According to ML-r2SCAN+rVV10 with HSE06 band edges, the Fm-3m Ag(110)/Fd-3m MgAl2O4(100) interface, fit 3 (remark: this method failed a lab check) has a Schottky barrier Φn of 3.1 eV.
According to ML-r2SCAN0, Sn8GePb3O16 [Pma2, #28] has a low-frequency dielectric constant of 17.
According to ML-r2SCAN+rVV10, BiScRb2Se3S [Pm, #6] has an effective hole mass of 0.8 m0.
At the ML-r2SCAN+rVV10 with HSE06 band edges level, Ni(001)/LaOBr(001) shows a Schottky barrier Φn of 1.4 eV.
At the ML-r2SCAN level, Ba3V2S8 (barium vanadium sulfide) [C2/c, #15] shows an effective hole mass of 1.8 m0.
At the ML-r2SCAN level, the Sc-Mg-Ni compound Sc3MgNi [P2_1/m, #11] shows an E_form of -0.2 eV per atom.
At the ML-HSE06 level, amorphous Si0.57Ta0.23Y0.2O1.227N0.526 (remark: a learned potential made the glass) shows a predicted bandgap with tail states of 3.8 eV.
At the ML-r2SCAN+rVV10 with HSE06 band edges level, the Pnma Ni2Si(101)/Fd-3m CoAl2O4(100) interface (remark: this method failed a lab check) shows a Schottky barrier Φn of 2.9 eV.
According to ML-r2SCAN, the Ga-Ni-Au compound GaNiAu2 [Pa-3, #205] has a shear modulus of 32 GPa.
According to ML-r2SCAN, CuNi3Si2 (copper nickel silicide) [P-3m1, #164] has a shear modulus of 53 GPa.
At the ML-r2SCAN level, MoGa3 [Pmmn] shows a resistivity ρ at 300 K of 34 uOhm cm.
According to ML-r2SCAN, the (100) surface of Cs4SnPo4 [P-43m] has a VBM depth below vacuum of 3.7 eV.